{"formula": "Al(001) on top of InTaO4(010) (wolframite structure)", "xc": "ML-r2SCAN+rVV10 with HSE06 band edges", "barrier height Φ_Bn [eV]": 0.98}
{"formula": "Al3Sc(111) on top of Ti-terminated PbTiO3(100) (tetragonal perovskite structure)", "xc": "ML-r2SCAN+rVV10 with HSE06 band edges", "barrier height Φ_Bn [eV]": 0.39}
{"formula": "Ga(010) on top of Al2SiO5(001) (andalusite structure)", "xc": "ML-r2SCAN+rVV10 with HSE06 band edges", "barrier height Φ_Bn [eV]": 3.34}
{"formula": "Al(111) on top of SrMoO4(001) (scheelite structure)", "xc": "ML-r2SCAN+rVV10 with HSE06 band edges", "barrier height Φ_Bn [eV]": 0.58}
{"formula": "Ru(0001) on LaScO3(001) (orthorhombic perovskite structure)", "xc": "ML-r2SCAN+rVV10 with HSE06 band edges", "barrier height Φ_Bn [eV]": 2.38}
{"formula": "Ru(0001) on top of SiO2(110) (rutile structure)", "xc": "ML-r2SCAN+rVV10 with HSE06 band edges", "barrier height Φ_Bn [eV]": 3.80}
{"formula": "Tl(0001) on top of YAlO3(100) (orthorhombic perovskite structure)", "xc": "ML-r2SCAN+rVV10 with HSE06 band edges", "barrier height Φ_Bn [eV]": 2.99}
{"formula": "Fe(110) on top of Si2N2O(110) (sinoite structure)", "xc": "ML-r2SCAN+rVV10 with HSE06 band edges", "barrier height Φ_Bn [eV]": 3.89}
{"formula": "In(101) on top of AlF3(01−12) (rhombohedral trifluoride structure)", "xc": "ML-r2SCAN+rVV10 with HSE06 band edges", "barrier height Φ_Bn [eV]": 1.40}
{"formula": "Ce(001) on top of Y2SiO5(−111) (X2 oxyorthosilicate structure)", "xc": "ML-r2SCAN+rVV10 with HSE06 band edges", "barrier height Φ_Bn [eV]": 1.79}
{"formula": "Ag(111) on top of LaPO4(010) (monazite structure)", "xc": "ML-r2SCAN+rVV10 with HSE06 band edges", "barrier height Φ_Bn [eV]": 3.60}
{"formula": "In(101) on top of Na2O(110) (antifluorite structure)", "xc": "ML-r2SCAN+rVV10 with HSE06 band edges", "barrier height Φ_Bn [eV]": 0.44}
{"formula": "Ir(111) on top of LiCl(001) (rock salt structure)", "xc": "ML-r2SCAN+rVV10 with HSE06 band edges", "barrier height Φ_Bn [eV]": 4.62}
{"formula": "CuPd(110) on LaPO4(010) (monazite structure)", "xc": "ML-r2SCAN+rVV10 with HSE06 band edges", "barrier height Φ_Bn [eV]": 3.98}
{"formula": "Sn(100) on top of Ga2O3(100) (β-gallia structure)", "xc": "ML-r2SCAN+rVV10 with HSE06 band edges", "barrier height Φ_Bn [eV]": 0.50}
{"formula": "Ag(111) on BN(0001) (layered boron nitride structure)", "xc": "ML-r2SCAN+rVV10 with HSE06 band edges", "barrier height Φ_Bn [eV]": 2.97}